Rough figures, taken from calculations and perturbed at random

According to approximate HSE, the complex formed by carbon substituting for oxygen and strontium substituting for hafnium (C(O)–Sr(Hf)) in HfO2 (space group No. 29) has a trap depth Ec − Et (0/+1) of 2.58 eV.
According to approximate HSE, the complex formed by nitrogen on a lattice site and nitrogen on a lattice site (N(Si)–N(Si)) in Si has a complex binding energy (Fermi energy at the valence band edge, positive means attraction) of 1.99 eV.
At the approximate HSE level, the complex formed by germanium substituting for gallium and zirconium substituting for gallium (Ge(Ga)–Zr(Ga)) in β-Ga2O3 shows a complex binding energy (neutral pair from neutral constituents, positive means attraction) of -0.4 eV.
At the approximate HSE level, the complex formed by silicon on the nitrogen site and oxygen in an interstitial position (Si(N)–O(i)) in β-Si3N4 (remark: Si_N–O_i(+1) can rearrange into a lower defect; the host may rearrange around Si_N–O_i(+1); Si_N–O_i can rearrange into a lower defect) shows a complex binding energy ((Si(N)-O(i))[+1] formed from Si(N)[+1] + O(i)[0], positive means attraction) of 2.37 eV.
At the approximate HSE level, the complex formed by arsenic substituting for silicon and silicon on the carbon site (As(Si)–Si(C)) in 4H-SiC (space group No. 186) (remark: As_Si–Si_C(+1) can rearrange into a lower defect; As_Si–Si_C can rearrange into a lower defect) shows a trap level Et − Ev (-1/+1) of 3.25 eV.
At the approximate r²SCAN level, vacancy-assisted diffusion of substitutional nitrogen on oxygen sites in Al2O3 (space group No. 12) (θ-phase, -1 charge state) (remark: At the highest saddle the closed shell isn't the lowest electronic state) shows a migration barrier along [0 1 0] of 4.71 eV.